compound	space group	functional	remark	predicted band gap [eV]
orthorhombic GaInO2(OH)2	#31	ML-HSE06	-	3.99
rhombohedral Ba2GdIrO6	#160	ML-HSE06	-	0.90
hexagonal BiGa3O3N2	#194	ML-HSE06	-	2.34
triclinic PbZn10TcTe4S8	#1	ML-HSE06	-	1.24
monoclinic Mg4Be3Zn3Sn2P4S8	#8	ML-HSE06	-	2.20
triclinic Ba2LiCeCu3Se5S	#2	ML-HSE06	-	1.17
orthorhombic CsAsO2 (caesium metaarsenite)	#65	ML-HSE06	-	4.29
cubic ZnTiRhGa	#216	ML-HSE06	-	0.35
monoclinic Cu2HfTeSeS	#12	ML-HSE06	-	0.87
hexagonal KAgCdH4	#173	ML-HSE06	-	3.67
orthorhombic CeMnFeB6	#55	ML-HSE06	-	0.00
trigonal LiTlMnCl6	#149	ML-HSE06	-	1.76
monoclinic PrYb3S6	#11	ML-HSE06	4f levels left out	1.51
hexagonal BaCaOTe	#186	ML-HSE06+D3	-	2.79
monoclinic BeIn4As4Se13	#14	ML-HSE06	-	1.74
orthorhombic Rb3Ba2ZnF9	#63	ML-HSE06	-	7.01